NaMgIrSn (F-43m) / ML-r²SCAN+rVV10 / density: 8.2 g/cm³
ScZrSi4 (Amm2) / ML-r2SCAN meta-GGA / density: 4.1 g/cm³